# Properties predicted by machine learning for real and hypothetical materials (not first-principles results)

Calculations on amorphous As29Ge61S10 with ML-HSE06 hybrid DFT (remark: a learned potential made the glass) yield a predicted E_gap (excl. tail states) of 1.5 eV.
Calculations on amorphous Ge27Ga8S17Te48 with ML-HSE06 hybrid DFT (remark: a learned potential made the glass) yield a predicted E_gap (excl. tail states) of 1.5 eV.
With ML-r2SCAN+D3, we obtain for amorphous As3Te2 (remark: a learned potential made the glass) a predicted E_gap (excl. tail states) of 1.1 eV.
Calculations on amorphous GaGeTeSe (atomic ratio Ga:Ge:Te:Se = 11:23:33:33) with ML-r2SCAN+D3 (remark: a learned potential made the glass) yield a predicted E_gap (excl. tail states) of 1.2 eV.
With ML-HSE06 hybrid DFT, we obtain for amorphous GeSi (atomic ratio Ge:Si = 13:87) (remark: a learned potential made the glass) a predicted E_gap (excl. tail states) of 2.0 eV.
With ML-HSE06 hybrid DFT, we obtain for amorphous AsSeS (atomic ratio As:Se:S = 10:16:74) (remark: a learned potential made the glass) a predicted E_gap (excl. tail states) of 2.9 eV.
Calculations on amorphous SeS (atomic ratio Se:S = 22:78) with ML-r2SCAN+D3 (remark: a learned potential made the glass) yield a predicted E_gap (excl. tail states) of 2.3 eV.
Calculations on amorphous Te40Ga13Se47 with ML-HSE06 hybrid DFT (remark: a learned potential made the glass) yield a predicted E_gap (excl. tail states) of 1.4 eV.
Calculations on amorphous Mg–La–Si–O (23.8 at.% Mg, 11.7 at.% La, 7.8 at.% Si and 56.8 at.% O) with ML-HSE06 hybrid DFT (remark: a learned potential made the glass) yield a predicted gap with tail states of 5.1 eV.
With ML-HSE06 hybrid DFT, we obtain for amorphous Ta35Si33La32 oxide (remark: a learned potential made the glass) a predicted gap with tail states of 5.2 eV.
Calculations on amorphous Al41Mg36Si23 oxide with ML-HSE06 hybrid DFT (remark: a learned potential made the glass) yield a predicted gap with tail states of 5.1 eV.
With ML-HSE06 hybrid DFT, we obtain for amorphous Sb42S58 (remark: a learned potential made the glass) a predicted E_gap (excl. tail states) of 2.2 eV.
Calculations on amorphous GeSiTeSe (atomic ratio Ge:Si:Te:Se = 25:18:18:39) with ML-r2SCAN+D3 (remark: a learned potential made the glass) yield a predicted E_gap (excl. tail states) of 1.5 eV.
With ML-HSE06 hybrid DFT, we obtain for amorphous GeSbSe (atomic ratio Ge:Sb:Se = 27:10:63) (remark: a learned potential made the glass) a predicted E_gap (excl. tail states) of 2.2 eV.
With ML-r2SCAN+D3, we obtain for amorphous GaSiSe (atomic ratio Ga:Si:Se = 24:15:61) (remark: a learned potential made the glass) a predicted E_gap (excl. tail states) of 2.1 eV.
Calculations on amorphous As37Ge10Se46S7 with ML-r2SCAN+D3 (remark: a learned potential made the glass) yield a predicted E_gap (excl. tail states) of 1.7 eV.
Calculations on amorphous Y–Si–O–N (24.3 at.% Y, 16.2 at.% Si, 40.4 at.% O and 19 at.% N) with ML-HSE06 hybrid DFT (remark: a learned potential made the glass) yield a predicted gap with tail states of 4.2 eV.
Calculations on amorphous AsTeSe (atomic ratio As:Te:Se = 28:39:33) with ML-HSE06 hybrid DFT (remark: a learned potential made the glass) yield a predicted E_gap (excl. tail states) of 1.6 eV.
With ML-HSE06 hybrid DFT, we obtain for amorphous GeAsTeS (atomic ratio Ge:As:Te:S = 12:42:12:34) (remark: a learned potential made the glass) a predicted E_gap (excl. tail states) of 2.0 eV.
Calculations on amorphous Pr43Si41Sc16 oxide with ML-r2SCAN meta-GGA (remark: a learned potential made the glass) yield a predicted gap with tail states of 4.5 eV.
Calculations on amorphous SbTe (atomic ratio Sb:Te = 22:78) with ML-HSE06 hybrid DFT (remark: a learned potential made the glass) yield a predicted E_gap (excl. tail states) of 1.1 eV.
With ML-r2SCAN+D3, we obtain for amorphous GeSiSe (atomic ratio Ge:Si:Se = 26:10:64) (remark: a learned potential made the glass) a predicted E_gap (excl. tail states) of 1.7 eV.
With ML-r2SCAN+D3, we obtain for amorphous Sb37S13Se50 (remark: a learned potential made the glass) a predicted E_gap (excl. tail states) of 1.5 eV.
With ML-r2SCAN+D3, we obtain for amorphous GeSiS (atomic ratio Ge:Si:S = 30:8:62) (remark: a learned potential made the glass) a predicted E_gap (excl. tail states) of 2.3 eV.